{"compound": "YMn2Se4", "space_group": "P-1, triclinic", "method": "ML-r2SCAN meta-GGA", "normalized volume derivative of the magnetic moment, (V/M)(dM/dV)": 0.21}
{"compound": "CuFeBa2PO3", "space_group": "P4/nmm, tetragonal", "method": "ML-r2SCAN meta-GGA", "normalized volume derivative of the magnetic moment, (V/M)(dM/dV)": 0.36}
{"compound": "La2NiGe", "space_group": "P4/mmm", "method": "ML-r2SCAN meta-GGA", "normalized volume derivative of the magnetic moment, (V/M)(dM/dV)": 3.38}
{"compound": "Ba2Sr3Fe3Pb2F20", "space_group": "C2/c", "method": "ML-r²SCAN+U+rVV10", "normalized volume derivative of the magnetic moment, (V/M)(dM/dV)": -0.02}
{"compound": "SnGa2Ir2", "space_group": "Cmcm, orthorhombic", "method": "ML-r2SCAN meta-GGA", "normalized volume derivative of the magnetic moment, (V/M)(dM/dV)": 2.72}
{"compound": "NbCo2Ba3O9", "space_group": "Pmma, orthorhombic", "method": "ML-r²SCAN+U", "normalized volume derivative of the magnetic moment, (V/M)(dM/dV)": 0.33}
{"compound": "CaNiVO9Si2", "space_group": "Cc, monoclinic", "method": "ML-r²SCAN+U", "normalized volume derivative of the magnetic moment, (V/M)(dM/dV)": 0.67}
{"compound": "Rh4Ru2Fe3Y15", "space_group": "P1, triclinic", "method": "ML-r2SCAN meta-GGA", "normalized volume derivative of the magnetic moment, (V/M)(dM/dV)": 1.03}
{"compound": "Co4YYbSi4", "space_group": "Fdd2, orthorhombic", "method": "ML-r2SCAN meta-GGA", "normalized volume derivative of the magnetic moment, (V/M)(dM/dV)": 4.59}
{"compound": "AlFeB2", "space_group": "R3m, rhombohedral", "method": "ML-r2SCAN meta-GGA", "normalized volume derivative of the magnetic moment, (V/M)(dM/dV)": 1.91}
{"compound": "Cu4Co9Mn3La16", "space_group": "R-3m, rhombohedral", "method": "ML-r2SCAN meta-GGA", "normalized volume derivative of the magnetic moment, (V/M)(dM/dV)": 0.82}
{"compound": "MnZr6Si2", "space_group": "P-62m, hexagonal", "method": "ML-r2SCAN meta-GGA", "normalized volume derivative of the magnetic moment, (V/M)(dM/dV)": 2.39}
{"compound": "RhRu2PdNi2Cr2", "space_group": "P4/mmm, tetragonal", "method": "ML-r2SCAN meta-GGA", "normalized volume derivative of the magnetic moment, (V/M)(dM/dV)": 2.11}
{"compound": "CrNi2Rh", "space_group": "P4/mmm", "method": "ML-r2SCAN meta-GGA", "normalized volume derivative of the magnetic moment, (V/M)(dM/dV)": 1.88}
{"compound": "ordered NiGe0.5Sn0.5O3", "space_group": "R3, rhombohedral", "method": "ML-r²SCAN+U", "normalized volume derivative of the magnetic moment, (V/M)(dM/dV)": 0.05}
{"compound": "Mn3Co3SiB2Ru3", "space_group": "F-43m", "method": "ML-r2SCAN meta-GGA", "normalized volume derivative of the magnetic moment, (V/M)(dM/dV)": 1.17}
{"compound": "CoGd6Se2", "space_group": "Amm2, orthorhombic", "method": "ML-r²SCAN+rVV10", "normalized volume derivative of the magnetic moment, (V/M)(dM/dV)": 0.14}
{"compound": "Ce2HfZn13FeNi5", "space_group": "C2/m", "method": "ML-r2SCAN meta-GGA", "normalized volume derivative of the magnetic moment, (V/M)(dM/dV)": 1.19}
{"compound": "Ir2Sc2O7", "space_group": "Fd-3m, cubic", "method": "ML-r2SCAN meta-GGA", "normalized volume derivative of the magnetic moment, (V/M)(dM/dV)": 0.29}
{"compound": "K6Sr3Ru2Nb7O27", "space_group": "Cmmm", "method": "ML-r²SCAN+U", "normalized volume derivative of the magnetic moment, (V/M)(dM/dV)": 0.38}
{"compound": "AlCoFe", "space_group": "I4mm, tetragonal", "method": "ML-r2SCAN meta-GGA", "normalized volume derivative of the magnetic moment, (V/M)(dM/dV)": 0.77}
{"compound": "IrPd3Zr4", "space_group": "Pmmm, orthorhombic", "method": "ML-r2SCAN meta-GGA", "normalized volume derivative of the magnetic moment, (V/M)(dM/dV)": 3.15}
{"compound": "Ni7Hf3", "space_group": "C2/m, monoclinic", "method": "ML-r2SCAN meta-GGA", "normalized volume derivative of the magnetic moment, (V/M)(dM/dV)": 4.12}
{"compound": "K6Li9Cu6O13", "space_group": "C2/m", "method": "ML-r2SCAN meta-GGA", "normalized volume derivative of the magnetic moment, (V/M)(dM/dV)": 0.08}